crystal, symmetry, system, theory, remark, (0/1-) level relative to the valence band maximum [eV]
Sc2CF2, P-3m1, tantalum dopant on a carbon site (Ta_C), ML-DD-RSH-CAM, further charges may be stable, 2.22
YPdSb, F-43m, interstitial H, ML-r2SCAN with HSE06 band edges, further charges may be stable, 0.05
Y2Mo4O15, P21/c, N on O's site, ML-r2SCAN with HSE06 band edges, further charges may be stable, 2.43
cation-ordered wurtzite Zn3WN4, -, antimony dopant on a zinc site (Sb_Zn), ML-r2SCAN with HSE06 band edges, further charges may be stable, 3.07
RbCaGaF6, Imma, vacancy on the fluorine sublattice (V_F), ML-DD-RSH-CAM, further charges may be stable, 9.34
Al6Zn9Ga2Sn3N18, I-42m, vacancy on the tin sublattice (V_Sn), ML-r2SCAN with HSE06 band edges, further charges may be stable, 1.84
FrBF4, Pnma, silicon dopant on a boron site (Si_B), ML-r2SCAN with HSE06 band edges, further charges may be stable, 7.54
K3Ba2Mg4Zn3P7, P4/nmm, zinc-on-phosphorus antisite (Zn_P), ML-HSE06, further charges may be stable, 1.09
Hg2ZnS3, Cmc2_1, lithium dopant on a mercury site (Li_Hg), ML-r2SCAN with HSE06 band edges, further charges may be stable, 0.02
Sn3TeSe2, P3m1, vacancy on the tin sublattice (V_Sn), ML-r2SCAN+rVV10 with HSE06 band edges, further charges may be stable, 0.00
Sr2GaAlSe5, Cmc2_1, magnesium dopant on an aluminum site (Mg_Al), ML-r2SCAN+rVV10 with HSE06 band edges, further charges may be stable, 0.37
La3SbO7, Pc, lanthanum-on-antimony antisite (La_Sb), ML-DD-RSH-CAM, further charges may be stable, 1.76
CaSiO3, P2_1/c, lithium dopant on a calcium site (Li_Ca), ML-DD-RSH-CAM, further charges may be stable, 2.92
Ca2PbGeTe4, Pm, N on Ge's site, ML-r2SCAN with HSE06 band edges, further charges may be stable, 0.21
Ge7Si25, P1, As on Ge's site, ML-r2SCAN with HSE06 band edges, further charges may be stable, 1.31
Sc2(TaO3)2(TaO4), P2_1/c, vacancy on the tantalum sublattice (V_Ta), ML-HSE06, further charges may be stable, 0.48